ML estimates for known or invented materials (not first-principles results):

When Nb3Au on amorphous HfO2 with 7 O/nm² between them is calculated with ML-DFT (r2SCAN) (remark: a learned potential made the glass; this method failed a lab check), the WF_eff is 4.25 eV. When a film of Co<sub>3</sub>Re on amorphous HfO<sub>2</sub> is calculated with ML-DFT (r2SCAN) (remark: a learned potential made the glass; this method failed a lab check), the WF_eff is 4.26 eV. We ran ML-DFT (r2SCAN) on a film of crystalline WZrC<sub>2</sub> on amorphous ZrO<sub>2</sub>, with 4.5 interfacial O atoms per nm² (remark: a learned potential made the glass; this method failed a lab check) and found that its WF_eff is 3.78 eV. When a film of PtY on amorphous ZrO<sub>2</sub>, with 4.5 interfacial O atoms per nm² is calculated with ML-DFT (r2SCAN) (remark: a learned potential made the glass; this method failed a lab check), the WF_eff is 3.69 eV.